Task: estimate the ML-r²SCAN+rVV10 with HSE06 band edges result for the BaTi2O5(10-1) (C2)/GeTe(11-20) (R3m) heterointerface.
Answer: ΔEv (BaTi2O5 relative to GeTe) -3.12 eV

Q: What does ML-r²SCAN+rVV10 with HSE06 band edges give for Pnma YCrO3(100) on Pca21 ZrO2(110)?
A: The ΔEv (YCrO3 relative to ZrO2) is 0.93 eV.